Q: What does ML-r2SCAN with HSE06's shift give for non-crystalline 43.9Al₂O₃-44.6TeO₂-11.5TiO₂ (mol%) (remark: a learned potential made the glass; this method failed a lab check)?
A: The estimated optical band gap (Tauc) is 4.01 eV.